# Surrogate-model predictions for possibly hypothetical materials (not simulated directly)

[ML-r2SCANh, of the electrons alone, at long wavelengths] monoclinic IAl7N8 (Cm): Δn = 0.085
[ML-HSE06] trigonal MgAs2O6 (P-31m): Δn = 0.194
[ML-r2SCAN] rhombohedral YbOH (R-3m): Δn = 0.040
[ML-HSE06, of the electrons alone, at long wavelengths] tetragonal CaLuHfAlO6 (I4_1/a): Δn = 0.024
[ML-HSE06, of the electrons alone, at long wavelengths] GaTiAsO6 (Pnc2): Δn = 0.165
[ML-HSE06] tetragonal K10Te3W2O15 (P4_2/nmc): Δn = 0.093
[ML-r2SCAN] ZnHfN2 (Pm): Δn = 0.243
[ML-HSE06] BaCd2S3 (P-1): Δn = 0.083
[ML-HSE06] BaAlNbO5 (C2/c): Δn = 0.083
[ML-HSE06] monoclinic BaGeSi3O9 (Cm): Δn = 0.014
[ML-HSE06] tetragonal BaIn2Se4 (P4/nbm): Δn = 0.259
[ML-HSE06] Sr2CuO2Cl (R-3m): Δn = 0.068
[ML-r2SCAN] rhombohedral PrOF: Δn = 0.052
[ML-r2SCAN and r2SCAN+rVV10] monoclinic NbTeF3 (P2/c): Δn = 0.966
[ML-HSE06] cubic YMgSiBiO6 (Pm-3m): Δn = 0.010
[ML-r2SCAN] hexagonal scandium oxysulfide (Sc2O2S) (P6_3/mmc): Δn = 0.019